Estimates from a network trained on simulations (not first-principles results).

When In on O's site in NbInO4 in I41/a is calculated with an ML model of the study of a defect (r2SCAN, against HSE06's band edges) (remark: further charges may be stable), the energy of formation of the defect with the Fermi energy at the gap centre, in the growth limit that favours it is 2.17 eV. We ran ML-r2SCAN with HSE06 band edges on substitutional nitrogen on the oxygen site in monoclinic indium vanadate (InVO4) in P2/c (under the most favorable growth conditions for the defect) (remark: further charges may be stable) and found that its formation energy with the Fermi level at midgap is 3.33 eV. When substitutional palladium on the silver site in cubic Ag3Ge5P6 in I-43m is calculated with an ML model of the study of a defect (r2SCAN+rVV10, against HSE06's band edges) (remark: further charges may be stable), the energy of formation of the defect with the Fermi energy at the gap centre, in the growth limit that favours it is 0.69 eV. We ran ML-r2SCAN with HSE06 band edges on interstitial dysprosium in rhombohedral DySi3O in R-3m (under the most favorable growth conditions for the defect) (remark: further charges may be stable) and found that its formation energy with the Fermi level at midgap is 4.60 eV. When substitutional magnesium on the thulium site in orthorhombic BaTm2O4 in Cmcm is calculated with an ML model of the study of a defect (r2SCAN, against HSE06's band edges, with one trapped carrier's self-interaction removed) (remark: further charges may be stable), the energy of formation of the defect with the Fermi energy at the gap centre, in the growth limit that favours it is 0.42 eV. When interstitial barium in monoclinic BaCaSc4Se4S4 in C2/m (under the most favorable growth conditions for the defect) is calculated with ML-r2SCAN+rVV10 with HSE06 band edges (remark: further charges may be stable), the formation energy with the Fermi level at midgap is 2.16 eV. When substitutional carbon on the antimony site in trigonal Mg5MnSb4 in P3m1 (under the most favorable growth conditions for the defect) is calculated with ML-r2SCAN with HSE06 band edges (remark: further charges may be stable), the formation energy with the Fermi level at midgap is 1.89 eV. We ran an ML model of the study of a defect (r2SCAN, against HSE06's band edges, with one trapped carrier's self-interaction removed) on interstitial H in Ti3SnO8 in P2 (remark: further charges may be stable) and found that its energy of formation of the defect with the Fermi energy at the gap centre, in the growth limit that favours it is -0.56 eV. When a missing oxygen atom in monoclinic yttrium pyrogermanate (Y2Ge2O7) in P2_1/c (under the most favorable growth conditions for the defect) is calculated with ML-r2SCAN with HSE06 band edges (remark: further charges may be stable), the formation energy with the Fermi level at midgap is 0.76 eV. When lithium in an interstitial position in rhombohedral RbTl2VBr6 in R-3 (under the most favorable growth conditions for the defect) is calculated with ML-r2SCAN+rVV10 with HSE06 band edges (remark: further charges may be stable), the formation energy with the Fermi level at midgap is 0.28 eV. When a missing arsenic atom in tetragonal Zn2GeSiAs4 in I-4 (under the most favorable growth conditions for the defect) is calculated with ML-r2SCAN with HSE06 band edges (remark: further charges may be stable), the formation energy with the Fermi level at midgap is 2.08 eV. We ran an ML model of the study of a defect (r2SCAN, against HSE06's band edges) on hydrogen in an interstitial position in rhombohedral CaAl2Si2As2 in R-3m (remark: further charges may be stable) and found that its energy of formation of the defect with the Fermi energy at the gap centre, in the growth limit that favours it is 1.21 eV. We ran ML-r2SCAN+rVV10 with HSE06 band edges on In vacancy in Ba2In2Se5 in C2/c (in the growth that favours it most) (remark: further charges may be stable) and found that its formation energy with the Fermi level at midgap is 1.28 eV. We ran an ML model of the study of a defect (r2SCAN+rVV10, against HSE06's band edges) on interstitial Ni in Cu2HgSiTe2Se2 in C2 (remark: further charges may be stable) and found that its energy of formation of the defect with the Fermi energy at the gap centre, in the growth limit that favours it is 1.66 eV. When interstitial H in HgZn3Se4 in Pmn21 (in the growth that favours it most) is calculated with ML-r2SCAN+rVV10 with HSE06 band edges (remark: further charges may be stable), the formation energy with the Fermi level at midgap is 1.58 eV. We ran ML-r2SCAN with HSE06 band edges on sulfur on the zinc site in orthorhombic Sr2ZnS3 in Pnma (under the most favorable growth conditions for the defect) (remark: further charges may be stable) and found that its formation energy with the Fermi level at midgap is 1.30 eV.